Learned estimates of DFT results for possibly hypothetical materials:

1. Rh (001) coating on SnO (001): ML-r²SCAN+rVV10 (remark: this method failed a lab check) angle of contact 101 degrees
2. Ni (001) coating on Ti2N (101): ML-r²SCAN+rVV10 (remark: this method failed a lab check) angle of contact 71 degrees
3. Sb (0001) coating on MgWO4 (010): ML-r²SCAN+rVV10 (remark: this method failed a lab check) angle of contact 92 degrees
4. CoAl (110) coating on V-ended V3Si (111): ML-r²SCAN+rVV10 (remark: this method failed a lab check) angle of contact 66 degrees
5. Cr (110) coating on Si-ended W5Si3 (110): ML-r²SCAN+rVV10 (remark: this method failed a lab check) angle of contact 76 degrees
6. Zn (0001) coating on Sr-ended SrHfO3 (010): ML-r²SCAN+rVV10 (remark: this method failed a lab check) angle of contact 64 degrees
7. Ga (010) coating on N-ended Ta2N (0001): ML-r²SCAN+rVV10 (remark: this method failed a lab check) angle of contact 75 degrees
8. W(110) on Ni2B(112) (CuAl2 structure): ML-r²SCAN+rVV10 (remark: this method failed a lab check) angle of contact 71 degrees
9. Os (0001) coating on ZnWO4 (010): ML-r²SCAN+rVV10 (remark: this method failed a lab check) angle of contact 131 degrees
10. Au(111) on TaSi2(10−11) (C40 structure): ML-r²SCAN+rVV10 (remark: this method failed a lab check) angle of contact 0 degrees
11. RuAl (110) coating on Ti-ended CaTiO3 (010): ML-r²SCAN+rVV10 (remark: this method failed a lab check) angle of contact 114 degrees
12. Os(0001) on CaCO3(10−14) (calcite structure): ML-r²SCAN+rVV10 (remark: this method failed a lab check) angle of contact 141 degrees